Estimated by a model fitted to DFT

With ML-predicted HSE06, we obtain for indium on the hafnium site next to lanthanum on the hafnium site in baddeleyite-type HfO2 a fixed-charge binding energy (q = 0) of 1.25 eV.